# A fitted model's guesses for materials that may not exist (not simulated directly)

With ML-r2SCAN+rVV10, we obtain for ZnCd₄InBSe₃S₅ (Cmcm) (remark: without LO-TO splitting) a highest zone-center phonon of 831 cm-1.
Calculations on Nb₅V₈Ga₅Sn intermetallic (P4/mbm) with ML-DFT (r2SCAN) (remark: without LO-TO splitting) yield a highest zone-center phonon of 311 cm-1.